- amorphous Ga17As28Te55 (at.%): ML-HSE06 hybrid DFT (remark: a learned potential made the glass) predicted Eg excluding tail states 1.40 eV
- amorphous Ge0.95Mg0.05O1.619N0.221: ML-r2SCAN meta-GGA (remark: a learned potential made the glass) predicted electronic gap counting tail states 2.94 eV